ML-r2SCAN+rVV10 with HSE06 band edges predicts that the 1L-ZrNCl/Pb (110) interface (remark: this method failed a lab check) has a barrier height ΦBn of 0.1 eV.